Approximate values from a learned model for known or invented materials

Pd9V2Y in P4/mmm, (111) face
functional: ML-r2SCAN
work function: 4.28 eV